Surrogate-model predictions

With ML-estimated r²SCAN+rVV10, we obtain for LaCuO$_{3}$(01$\bar{1}$2)/InS(100) (remark: this method failed a lab check: work of separation) a work of separation of 1.2 J/m².
With ML-estimated r²SCAN+rVV10, we obtain for NiSi(111)/AlNbO$_{4}$(110) (remark: this method failed a lab check: work of separation) a work of separation of 1.7 J/m².